Surrogate-model predictions for real and hypothetical materials (not simulated directly):

crystal & space group & case & functional & result \\
\hline
C$_{26}$H$_{36}$N$_4$O$_6$ & R3m & - & ML-r2SCAN meta-GGA & κ$_L$ (avg., isotopically pure, 300 K, r2SCAN-BTE) 1.39 W m⁻¹ K⁻¹ \\
Er2NiS & Cmcm & (150) surface & ML-RPBE & adsorption energy of atomic oxygen at the GGA-RPBE level -2.08 eV \\